Machine-learning estimates, not calculations

{"formula": "VN (100)/CaPdF6 (01-12) stack", "xc": "ML-predicted r²SCAN+rVV10", "remark": "this method failed a lab check: work of separation", "ideal work of separation [J m⁻²]": 2.82}
{"formula": "Nb (100)/MnIr (101) stack", "xc": "ML-predicted r²SCAN+rVV10", "ideal work of separation [J m⁻²]": 4.22}